Estimated by a model fitted to DFT

formula, symmetry, case, functional, remark, result
4H-SiC, -, In on Si's site next to interstitial F, surrogate HSE06, shallow levels aren't counted, transition level below conduction band (+1/0) 3.06 eV
polar orthorhombic HfO2, -, scandium at a hafnium site next to a Li_i interstitial, ML-HSE06, shallow levels aren't counted, transition level below conduction band (+1/0) 5.57 eV
ceria (CeO2), Fm-3m, V_Ce-K_i complex, surrogate HSE06, -, "energy lowering upon pairing, v_Ce(-2) + K_i(+1) → v_Ce–K_i(-1) 1.91 eV"
β-Ga2O3, -, first-neighbour pair formed by substitutional I on the O site and H at an interstitial site, ML-estimated HSE06, -, binding energy (positive if they attract) (I_O(+3) + H_i(+1) → I_O–H_i(+4)) -0.76 eV
2H-MoS2, P63/mmc, C_Mo-Si_Mo pair, ML-predicted HSE06, -, binding energy (positive if they attract) (between neutral defects) 0.61 eV
Ge-I, -, Hf_Ge-V_Ge complex, surrogate HSE06, -, binding energy (positive if they attract) (between neutral defects) 1.23 eV
rhombohedral LaAlO3, -, complex of zirconium on the lanthanum site and a vacancy on the aluminum site, ML-estimated HSE06, -, complex binding energy for total charge -2 0.82 eV
C, Fd-3m, complex of Be replacing a C atom and substitutional F on the C sublattice, estimated HSE06, shallow levels aren't counted, transition level above valence band (+1/0) 1.45 eV